Estimated by a model fitted to DFT

monoclinic Ga2O3, Fe_Ga-Mn_i pair | surrogate HSE06 (remark: shallow levels aren't counted) | +2/+1 thermodynamic level (from VBM) 2.54 eV
alpha-quartz SiO2 [P3221], C on O's site next to interstitial vanadium (V, which isn't a vacancy) | surrogate HSE06 (remark: shallow levels aren't counted) | (3+/2+) triple donor level above the valence band 0.39 eV
hafnon, HfSiO4, beryllium in place of one silicon atom next to substitutional yttrium on the hafnium sublattice | ML-predicted HSE06 (remark: shallow levels aren't counted) | transition level above valence band (-1/-2) 1.88 eV
beta-Si3N4 [P63/m], Ga in place of one Si atom beside a B_Si substitution | ML-HSE06 (remark: shallow levels aren't counted) | transition level above valence band (0/-1) 0.88 eV
θ-Al2O3, extra Co atom between lattice sites and Mg occupying one Al site on neighbouring sites | estimated HSE06 (remark: shallow levels aren't counted) | ε(+1/0) above the valence band maximum 3.02 eV
bixbyite In2O3, Mo on the In site next to the O vacancy | ML-HSE06 (remark: shallow levels aren't counted) | (+4/+3) level measured from the valence band maximum 1.62 eV
rock-salt MgO, N_O-P_O pair | ML-estimated HSE06 (remark: shallow levels aren't counted) | ε(+1/0) − E_V 2.42 eV
bulk 2H-MoS2, nearest-neighbor pair of a Li_i interstitial and Be replacing a Mo atom | estimated HSE06 (remark: shallow levels aren't counted) | ε(-1/-2) referenced to the valence band edge 0.71 eV